Surrogate-model predictions

Compound	Theory	Remark	Work of separation [J/m²]
Co2MnSn(100) [Fm-3m]/ZrSi2(010) [Cmcm] interface	ML-r2SCAN+rVV10	-	4.4
PtIn2(111) [Fm-3m]/Sm2O2S(01-11) [P-3m1] interface	ML-r2SCAN+rVV10	this method failed a lab check: work of separation	0.73
NbSe2(0001) [P63/mmc]/YPd3(111) [Pm-3m] interface	ML-r2SCAN+rVV10	-	1.99
R-3m LiCoO2(10-14) on Fd-3m Si(100)	ML-r2SCAN+rVV10	-	1.99
YPd3(100) [Pm-3m]/ZrMo2(100) [Fd-3m] interface	ML-r2SCAN+rVV10	-	4.27
AlN(10-10) [P63mc]/RbBr(100) [Fm-3m] interface	ML-r2SCAN+rVV10	-	0.75
Cmc21 WP2(010) on P63/mmc NiAs(10-10)	ML-r2SCAN+rVV10	-	1.24
Cu2GeTe3(010) [Imm2]/TiC(100) [Fm-3m] interface	ML-r2SCAN+rVV10	-	1.02
Ti(0001) on TaN(110) (rock salt structure)	ML-r2SCAN+rVV10	this method has passed no lab check, and failed one on pairs that react	4.75
TiB2(0001) [P6/mmm]/TiAl(110) [P4/mmm] interface	ML-r2SCAN+rVV10	-	5.03
SrZn2As2(0001) [P-3m1]/HfO2(100) [P42/nmc] interface	ML-r2SCAN+rVV10	-	1.22
P63/mmc Mg(10-11) on I-42d MgGeAs2(100)	ML-r2SCAN+rVV10	this method failed a lab check: work of separation	1.36
PtGe2(110) [Pnnm]/Zr5Al3C(10-10) [P63/mcm] interface	ML-r2SCAN+rVV10	-	2.76
NiGe(001) [Pnma]/Mo2C(010) [Pbcn] interface	ML-r2SCAN+rVV10	-	3.43
Ba3Nb2O8(0001) [R-3m]/TiS2(0001) [P-3m1] interface	ML-r2SCAN+rVV10	-	0.36
P63/mcm Ti5Si3(10-11) on Pbcn Mo2C(101)	ML-r2SCAN+rVV10	-	4.57